Neural-network predictions

When bismuth(0001) bonded to K-terminated potassium magnesium fluoride (001) is calculated with ML-r2SCAN+rVV10 with HSE06 band edges, the n-type barrier height is 5.53 eV.
We ran ML-r2SCAN+rVV10 on Fd-3m Si(110) on I41/amd ThSiO4(100) (remark: this method failed a lab check) and found that its work of separation is 1.34 J m-2.
When Bi(0001) on ZrO2(101) (tetragonal zirconia structure) is calculated with ML-r2SCAN+rVV10 with HSE06 band edges, the n-type barrier height is 1.68 eV.
When N incorporated on the O sublattice in dizinc stannate (Zn2SnO4) in Cmmm is calculated with ML-r2SCAN with HSE06 band edges (remark: further charges may be stable), the transition level ε(0/1+) measured from the VBM is 0.35 eV.